Re: ML-estimated formation energy of MnTa$_2$Si
It's -0.47 eV/atom.
Zn$_3$Si$_6$Ga$_2$O$_{18}$ has a room-temperature ML-estimated bulk modulus of 131 GPa.
The material of interest, TbAlN, has an ML-estimated highest optical phonon frequency of 526 cm-1.
At room temperature, B$_2$NNi$_2$Tm has an ML-estimated electrical resistivity of 16.6 μΩ cm.
Similarly, the ML-estimated band gap of Au$_2$Bi$_2$Ag$_2$S$_3$Cl$_8$ is 2.4 eV.
GaErS$_3$ exhibits an ML-estimated bandgap of 2.9 eV.
In addition, the ML-estimated fundamental gap of tetragonal FeBaO$_2$Br (space group I4/mmm) is 2.03 eV.
Here, ZnPRu has an ML-estimated atomic volume Ω of 14.00 Å³.
Yes — the room-temperature ML-estimated bulk modulus of V$_2$Fe$_{10}$Ce is 160 GPa.
Nb$_2$Dy$_2$Ca$_4$SiO$_{14}$: ML-estimated linear thermal expansion coefficient = 11.4 10⁻⁶/K
At room temperature the ML-estimated θ_D of Zn$_3$Al$_2$K$_3$Sb$_5$ is approximately 221 K.
The ML-estimated formation enthalpy characteristic of ScClO is -3.35 eV per atom.